Output of a DFT surrogate for possibly hypothetical materials (not calculations).

ML-r2SCAN run on CaGa2Se2S2 (Cccm), at 300 K finished: polycrystalline lattice thermal conductivity (100 nm grain size) = 1.34 W m-1 K-1
ML-r2SCAN+rVV10 shifted to the HSE06 gap run on AuCeKS3 (P-3c1, #165) finished: real part of the complex refractive index at 589 nm = 3.27